Approximate values: calculated results with some random noise added.

For a system consisting of the In0.5Al0.5P/In0.5Ga0.5P(001) heterojunction with an interfacial S_P defect (1.55 × 10¹⁴ atoms per square centimeter), the approximate r2SCAN E(dopant in In0.5Al0.5P) − E(dopant in In0.5Ga0.5P) is about -0.03 eV.
Method: approximate HSE06; property: energy change on moving the impurity from bulk germanium to the interface; structure: the Ge/Si(111) heterostructure with an interfacial Ge or Si atom replaced by Mg (1.95 × 10¹⁴ atoms per square centimeter); value: about 0.10 eV.
Approximate HSE06 transition level ε(2+/+) measured down from the CBM for a vacancy of O next to a vacancy of Zn in wurtzite ZnO (P63mc): about 2.4 eV.
The approximate HSE06 data give the migration energy along [0 1 0] for Ni migration by the interstitial mechanism in Ga2O3 (C2/m, β-phase, charge +1, unpaired electrons: 1) as 0.2 eV.
[approximate HSE06] The energy change on moving the impurity from bulk silicon to the interface for substitutional Tl on Ge or Si sites at the Si0.5Ge0.5/Si(110) interface (1.19 × 10¹⁴ atoms per square centimeter) (remark: the alloy is an ordered stand-in) is -0.3 eV.
In approximate HSE06, the migration energy in the (0 0 1) plane associated with interstitial boron diffusion in bulk 2H-molybdenum disulfide (+1 charge state) is about 0.36 eV.
Note that the approximate HSE06 metastable transition level ε(2-/3-) measured down from the CBM for the Ga_Al–Hf_Al pair in α-alumina (R-3c, No. 167) (remark: some electrons of Ga_Al–Hf_Al(-3) may be the host's own) is about -0.2 eV.
Note that the approximate r2SCAN (VASP, relaxed) electron SBH shift for the amorphous Ti0.50(Si,Ge)0.50 contact to Si0.5Ge0.5 with Si replaced by As at film site 6 (neighbouring atoms 2 Ti, 2 Ge and 1 Si, wide sample 6) is about 0.02 eV.
The approximate r2SCAN value of the segregation energy from bulk Al0.5Ga0.5As for the Al0.5Ga0.5As/GaAs(001) heterojunction with an interfacial O_As defect (0.78 × 10¹⁴ atoms per square centimeter) is 0.01 eV.
The valence-band offset (ZnV2O6 minus ZnCO3) for C2/m ZnV2O6(10-1) on R-3c ZnCO3(10-14), according to approximate r2SCAN+rVV10 with HSE06 band edges, is about -0.30 eV.
The table lists the approximate HSE06 binding energy (positive = bound) for neutral defects for the Si_Zr–O_i pair in monoclinic zirconia (P21/c, No. 14) as about 0.66 eV.
